At the ML-DFT-r2SCAN level, amorphous Ga58Ta24Al18 oxide (remark: a learned potential made the glass) shows a static dielectric constant of 12.0.